Surrogate-model predictions.

Within ML-r2SCAN, a neutral N vacancy in ScAlW2N2 [P63/mmc] (N-rich) is found to have a ΔEf of 2.48 eV.
Within ML-r2SCAN+rVV10, the neutral Se vacancy in zinc aluminum selenide [P-42m] (in the selenium-rich limit) is found to have a ΔEf of 3.45 eV.
A neutral Se vacancy in BiV2Se4 [P3m1] (Se-rich) was studied in ML-r2SCAN+D4, where its ΔEf equals 2.31 eV.
Within ML-r2SCAN+rVV10, the neutral Ca vacancy in Ca5Al3 [P6_3/mcm] (in the calcium-rich limit) is found to have a ΔEf of 1.33 eV.
A neutral Y vacancy in YCu4Mo8 [I4/mmm] (Y-rich) was studied in ML-r2SCAN, where its ΔEf equals 4.30 eV.
The neutral O vacancy in CaGe(BO3)2 [R-3] (in the oxygen-rich limit) was studied in ML-HSE06, where its ΔEf equals 5.76 eV.
Within ML-r2SCAN, the neutral O vacancy in silicon oxide phosphate [P-31c] (in the oxygen-rich limit) is found to have a ΔEf of 4.46 eV.
Within ML-r2SCAN, the neutral Pd vacancy in YPd3Al2 [P6/mmm] (in the palladium-rich limit) is found to have a ΔEf of 2.28 eV.
The neutral Mn vacancy in MnCu5Au6 [P2/m] (in the manganese-rich limit) was studied in ML-r2SCAN, where its ΔEf equals 1.00 eV.
The neutral Sr vacancy in SrMg2As2 [P-3m1] (in the strontium-rich limit) was studied in ML-r2SCAN, where its ΔEf equals 5.27 eV.
The neutral Co vacancy in spinel nickel cobalt sulphide (in the cobalt-rich limit) was studied in ML-r2SCAN, where its ΔEf equals 2.85 eV.
Within ML-r2SCAN, the neutral B vacancy in Zr3Pb2B4 [P-6m2] (in the boron-rich limit) is found to have a ΔEf of 2.38 eV.
The neutral Sb vacancy in Ho6RuSb2 [P-62m] (in the antimony-rich limit) was studied in ML-r2SCAN+rVV10, where its ΔEf equals 4.35 eV.
Within ML-r2SCAN, a neutral Ta vacancy in TaSi2 [P6222] (Ta-rich) is found to have a ΔEf of 3.62 eV.
Within ML-HSE06, the neutral O vacancy in TlBa2TaO6 [R-3] (in the oxygen-rich limit) is found to have a ΔEf of 2.84 eV.
A neutral N vacancy in Nb29AsN50 [Cm] (N-rich) was studied in ML-r2SCAN, where its ΔEf equals -0.27 eV.
Within ML-r2SCAN, the neutral Ag vacancy in Ag2SiS3 [P2_1/c] (in the silver-rich limit) is found to have a ΔEf of 0.75 eV.
The neutral Ga vacancy in Ga6S7 [P2_1/m] (in the gallium-rich limit) was studied in ML-r2SCAN, where its ΔEf equals 0.10 eV.
The neutral Cl vacancy in WClPt [Ama2] (in the chlorine-rich limit) was studied in ML-r2SCAN, where its ΔEf equals 1.94 eV.
The neutral Zn vacancy in ScZn2Si2O7·H2O [Aea2] (in the zinc-rich limit) was studied in ML-r2SCAN, where its ΔEf equals 4.64 eV.
Within ML-r2SCAN, the neutral Ni vacancy in WMo2Ni3Pt3 [Pbcm] (in the nickel-rich limit) is found to have a ΔEf of 1.86 eV.
Within ML-r2SCAN, the neutral Ge vacancy in Cu9Ge [P1] (in the germanium-rich limit) is found to have a ΔEf of 0.99 eV.
The neutral Zn vacancy in LaZn3As3 [P6_3/mmc] (in the zinc-rich limit) was studied in ML-r2SCAN+rVV10, where its ΔEf equals 1.04 eV.
Within ML-r2SCAN, the neutral O vacancy in Ca2LuRuO6 [P2_1/c] (in the oxygen-rich limit) is found to have a ΔEf of 4.24 eV.
Within ML-r2SCAN, a neutral N vacancy in PaON [C2/m] (N-rich) is found to have a ΔEf of 3.21 eV.
A neutral Ge vacancy in GeNi [Pmma] (Ge-rich) was studied in ML-r2SCAN, where its ΔEf equals 1.18 eV.
A neutral N vacancy in CeAc4N5 [I4] (N-rich) was studied in ML-r2SCAN, where its ΔEf equals 2.64 eV.
A neutral Sr vacancy in Sr3Mg5Zn6 [Immm] (Sr-rich) was studied in ML-r2SCAN, where its ΔEf equals 2.05 eV.
Within ML-r2SCAN, the neutral Pa vacancy in Li5PaS5 [C2/m] (in the protactinium-rich limit) is found to have a ΔEf of 9.50 eV.
Within ML-r2SCAN, a neutral Pd vacancy in TaPdAg [F-43m] (Pd-rich) is found to have a ΔEf of 2.49 eV.
Within ML-r2SCAN+rVV10, a neutral Rb vacancy in Rb2GeSe3 [C2/m] (Rb-rich) is found to have a ΔEf of 3.88 eV.
The neutral Pt vacancy in In2Cu2Te10Mo2Pt [R-3m] (in the platinum-rich limit) was studied in ML-r2SCAN, where its ΔEf equals 2.63 eV.